Surrogate-model predictions

Within estimated HSE06, Co migration by the interstitial mechanism in Ge (Fd-3m) (diamond-cubic, charge +2) is found to have a migration barrier of 0.46 eV.
N diffusing interstitially in β-gallium sesquioxide (#12) (q=-1) was studied in estimated r²SCAN, where its migration barrier equals 1.26 eV.
Within estimated HSE06, Sb diffusing interstitially in rutile titanium(IV) oxide (#136) (q=+3) is found to have a migration barrier of 1.51 eV.
Within ML-r²SCAN, diffusion of the As<sub>Al</sub>-v<sub>Al</sub> complex in fcc aluminium (#225) is found to have a migration barrier of 0.87 eV.
Within estimated HSE06, Hf diffusing interstitially in 3C-carborundum (#216) (q=0) is found to have a migration barrier of 1.71 eV.
Co diffusing interstitially in corundum aluminum(III) oxide (#167) (q=+2) was studied in ML-predicted r²SCAN, where its migration barrier equals 3.16 eV.
Within ML-predicted HSE06, O migration by the interstitial mechanism in CaF2 (Fm-3m) (fluorite-type, charge +2) is found to have a migration barrier of 1.2 eV.
Ru diffusing interstitially in monoclinic hafnium(IV) oxide (#14) (q=+1) was studied in estimated r²SCAN, where its migration barrier equals 3.11 eV.